Task: estimate the ML-DFT-r2SCAN result for Ga1 In1 Mg1 O4 (P4122, tetragonal).
Answer: conduction-band effective mass 0.28 m₀

Q: What does ML-DFT-r2SCAN give for Rb2MnH5 (I4mm)?
A: The conduction-band effective mass is 2.23 m₀.